Neural-network predictions for possibly hypothetical materials

monoclinic strontium metaniobate, (1 1 0) facet, from the bulk band edges
functional: ML-r2SCAN
valence band maximum below the vacuum level: 6.47 eV

O4PtSr2 (space group Pbam), (1 0 0) facet, from the bulk band edges
functional: ML-HSE06
valence band maximum below the vacuum level: 4.88 eV

Ca2HfO4 (space group C2/m), (0 2 1) facet, from the bulk band edges
functional: ML-HSE06
valence band maximum below the vacuum level: 5.61 eV

Y2ZrO5 (space group P21/c), (001) surface, from the bulk band edges
functional: ML-HSE06
valence band maximum below the vacuum level: 6.98 eV

H2W (space group P6222), (10-11) facet, from the bulk band edges
functional: ML-r2SCAN
valence band maximum below the vacuum level: 4.83 eV

Ag2HgS2Se2Sn (space group C2), (2 2 -1) facet, from the bulk band edges
functional: ML-HSE06
valence band maximum below the vacuum level: 6.09 eV

BaCaSi (space group Pnma), (1 0 1) facet, from the bulk band edges
functional: ML-HSE06
valence band maximum below the vacuum level: 2.53 eV

Fe3H3NO8 (space group P21/m), (0 0 1) facet, from the bulk band edges
functional: ML-HSE06
valence band maximum below the vacuum level: 7.92 eV